Estimates, from a fitted model

compound | ML-estimated refractive index
Cr$_2$Sr$_3$H$_{12}$O$_{12}$ (Ia$\bar{3}$d, cubic), 1.71
Tl$_2$Mn$_2$Se$_3$O$_{12}$, 1.87
K$_2$CuBr$_4$H$_4$O$_2$, 1.72
P2S3 (P21/m), 2.35
Ca$_{0.405}$Sr$_{0.336}$Tl$_{0.013}$Ba$_{0.2461}$F$_2$, 1.44
Er$_2$HfO$_5$, 1.94
MgSr$_2$P$_2$H$_4$O$_{10}$, 1.64
CdF$_3$H$_4$P, 1.58
Pb$_{0.88}$Cd$_{0.12}$F$_2$, 1.78
VKCl$_6$, 2.22
NaClO$_7$H$_6$, 1.44
ScMnBa$_2$PO$_3$, 2.52
Co$_3$GeO$_{10}$As$_2$, 1.87
Co2K2O12Se3, 1.68
Ca$_{0.2}$Ba$_{0.8}$MoO$_4$, 1.88
Tl$_2$GeF$_6$, 1.61